Estimated by a model fitted to DFT

Y$_5$Si$_3$(10$\bar{1}$0) on top of niobium arsenide (101) by estimated r2SCAN+rVV10 → ideal work of separation (W$_{sep}$) 2.78 J/m²
scandium monoselenide (100) on top of YRh$_2$(100) by estimated r2SCAN+rVV10 → ideal work of separation (W$_{sep}$) 2.16 J/m²
ruthenium aluminide (110) deposited on Al-terminated aluminum diboride (0001) by estimated r2SCAN+rVV10 (remark: this method has passed no lab check, and failed one on pairs that react) → separation work 4.27 J/m²
beryllium telluride (111)B on top of ThCu$_2$P$_2$(0001) by estimated r2SCAN+rVV10 → ideal work of separation (W$_{sep}$) 1.07 J/m²
manganese(II) fluoride (100) on top of barium hexafluorostannate (11$\bar{2}$0) by estimated r2SCAN+rVV10 → ideal work of separation (W$_{sep}$) 0.55 J/m²
Fm-3m BaO(100) on R-3 CaMgC2O6(21-34) by estimated r2SCAN+rVV10 → ideal work of separation (W$_{sep}$) 0.44 J/m²
zinc tungstate (010) on top of tellurium dioxide (101) by estimated r2SCAN+rVV10 → ideal work of separation (W$_{sep}$) 0.56 J/m²
thorium monophosphide (100) on top of Pd$_4$Se(001) by estimated r2SCAN+rVV10 → ideal work of separation (W$_{sep}$) 3.17 J/m²